Ta2Ni on c-BN(001)
functional: ML-r²SCAN with HSE06 band edges
remark: this method failed a lab check
Schottky barrier height for electrons: 3.17 eV

SrAu2(SO4)4 (P3m1, No. 156), temperature: 300
functional: ML-r2SCAN meta-GGA
isotopically pure average lattice thermal conductivity at 300 K (r2SCAN, BTE): 1.09 W/m-K

La6SnPbO12 (R3)
functional: ML-r2SCAN meta-GGA
remark: without LO-TO splitting
ω_max(Γ): 561 cm^-1

Ba(OH)Br (Pnma)
functional: ML-r²SCAN+rVV10
hole effective mass: 3.03 mₑ

CdS(10-10) with a CoSi overlayer
functional: ML-r2SCAN meta-GGA
energy per unit interface area: 1.91 J m-2

Ti7VN8 (Fm-3m, No. 225), single Ti ↔ V site swap, charge: 0
functional: ML-r2SCAN meta-GGA
energy required to interchange two atoms on nearby lattice sites: 0.14 eV

lanthanum aluminum oxide glass (Al/(La+Al) = 0.31)
functional: ML-r2SCAN meta-GGA
remark: a learned potential made the glass
static relative permittivity: 21.1

AlSnSe2 (I4/mcm, No. 140), neutral selenium monovacancy (V_Se), selenium-rich environment
functional: ML-r²SCAN+rVV10
E_form: 2.53 eV

NdInVN3 (P2_1/c, No. 14)
functional: ML-r2SCAN meta-GGA
formation energy from the elements: -1.00 eV atom⁻¹

film of Nb(110) on Li2SiO3(100)
functional: ML-r²SCAN+rVV10 with HSE06 band edges
Schottky barrier height for electrons: 2.08 eV

MnSnF4(001) slab (P-1, No. 2), from the bulk band edges
functional: ML-HSE06 hybrid DFT
ionization energy: 6.21 eV

I-42d AgGaTe2(110)/P6_3/mmc MoTe2(0001)
functional: ML-r²SCAN+rVV10 with HSE06 band edges
Ev(AgGaTe2) - Ev(MoTe2): -0.03 eV

junction between In0.5Al0.5As0.375Sb0.625 and In0.5Al0.1875Ga0.3125As0.8125Sb0.1875, pseudomorphic on InP(001)
functional: ML-HSE06 with spin–orbit coupling
remark: this method failed a lab check
Ec(In0.5Al0.1875Ga0.3125As0.8125Sb0.1875) - Ec(In0.5Al0.5As0.375Sb0.625): -0.60 eV

NaNbO3/LaAl0.25Ga0.75O3 on LaScO3(001)
functional: an ML model of a dielectric-dependent hybrid with spin–orbit coupling
remark: this method failed a lab check
Ec(LaAl0.25Ga0.75O3) - Ec(NaNbO3): 2.22 eV

Ba2Li10Ca3Pu5Cl40 (I222, No. 23)
functional: ML-HSE06 hybrid DFT
predicted band gap: 2.10 eV

SnPCaOx glass (Sn:P:Ca = 59:33:8)
functional: ML-r²SCAN+rVV10
remark: a learned potential made the glass
density: 4.86 g/cm^3

CdZrP4 (P4_1, No. 76)
functional: ML-r²SCAN+rVV10
rigidity modulus: 45.8 GPa

6H-SiC(0001) with a Mo2B overlayer
functional: ML-r2SCAN meta-GGA
energy per unit interface area: 2.51 J m-2

film of Sn(100) on MgF2(110)
functional: ML-r²SCAN+rVV10
remark: this method failed a lab check
work of separation (WoS): 0.37 J m-2

BaCr2O4 (Pmmn, No. 59), single Cr ↔ Ba site swap, charge: 0
functional: ML-r²SCAN+U
energy required to interchange two atoms on nearby lattice sites: 6.20 eV

junction between Ga0.9375Al0.0625Sb and In0.125Al0.875As0.25Sb0.75, pseudomorphic on Al0.0625Ga0.9375Sb(110)
functional: ML-HSE06 with spin–orbit coupling
remark: this method failed a lab check
Ev(Al0.0625Ga0.9375Sb) - Ev(In0.125Al0.875As0.25Sb0.75): 0.48 eV

Pm-3m YAg(111) on Pm-3m K3OI(100)
functional: ML-r²SCAN+rVV10 with HSE06 band edges
remark: this method failed a lab check
Schottky barrier height for electrons: -0.14 eV

ZrLaAlOx glass (Zr:La:Al = 48:39:13)
functional: ML-r²SCAN+rVV10
remark: a learned potential made the glass
density: 5.57 g/cm^3

a-SiO2/a-HfO2 interface with In–Gd oxide interlayer (cation ratio 75:25)
functional: ML-r2SCAN meta-GGA
remark: a learned potential made the glass; this method failed a lab check; the HfO2 is largely crystalline
Vth shift: -0.222 V